crystal; symmetry; functional; absorption cross section per unit volume of a small sphere in water from 400 to 700 nm [μm²/μm³]
Sr4BiTe2; I-42d, #122; ML-r2SCAN+rVV10; 5.79
Tl9Co4As3Rh2Se24; P3m1, #156; ML-DFT-r2SCAN; 11.2
Zr2SnSb; P6_3/mmc, #194; ML-r2SCAN+rVV10; 12.7
W4B; P-4m2; ML-DFT-r2SCAN; 10.0
Si6AlBa; P4/mmm, #123; ML-DFT-r2SCAN; 9.2
LaAgAuB2; I-4m2; ML-DFT-r2SCAN; 21.3
BaCrSi3; Cmcm, #63; ML-DFT-r2SCAN; 11.8
La3Sc4Ga4Bi3Se2; P-1, #2; ML-r2SCAN+rVV10; 13.8
Ti10In4Si8B; Pm; ML-DFT-r2SCAN; 12.2
Hf3PC; Cmcm, #63; ML-DFT-r2SCAN; 15.8
Nb6IrSb; Pm-3, #200; ML-DFT-r2SCAN; 10.4
Zr2TiNa; P2_1/m, #11; ML-DFT-r2SCAN; 15.4
Ca2Mg3Al6Sn3; Pmmn, #59; ML-DFT-r2SCAN; 9.2
MgPtSi; F-43m, #216; ML-DFT-r2SCAN; 41.5
Ag2GaAl3; P-3m1, #164; ML-DFT-r2SCAN; 6.68
HfSc5C5; C2/m, #12; ML-DFT-r2SCAN; 18.4
InSnY2Se4; P2/m; ML-r2SCAN+rVV10; 7.54
HfMo2Ge2; I4/mmm, #139; ML-DFT-r2SCAN; 11.5
ScAu3Al9; C2/m, #12; ML-DFT-r2SCAN; 9.4
Tm4Ti3Nb; Pmm2, #25; ML-DFT-r2SCAN; 15.4
Dy3Cu7Si4; C2/m, #12; ML-DFT-r2SCAN; 15.7
CaCoC; P4/nmm, #129; ML-r2SCAN+rVV10; 25.4
Au3Nb2Zr3; P-3m1; ML-DFT-r2SCAN; 13.9
Nb2Mo5; C2/m; ML-DFT-r2SCAN; 10.0
Sn2GaAl; Pmm2, #25; ML-DFT-r2SCAN; 7.52
LaYAu2Ga2; P-3m1; ML-DFT-r2SCAN; 20.0
Sc3Ni2Pt; P4/mmm, #123; ML-DFT-r2SCAN; 23.0
Pd7SbP2; I4/mcm, #140; ML-DFT-r2SCAN; 20.2
Ti9Mn5Ga5SiB12; Pmmm, #47; ML-DFT-r2SCAN; 12.5
Ca2RhIn3; P6_3/mmc, #194; ML-DFT-r2SCAN; 18.2
Nb5Pd4; I4/mmm; ML-DFT-r2SCAN; 12.0
Ag3ZnIn12; P4/mmm, #123; ML-DFT-r2SCAN; 4.36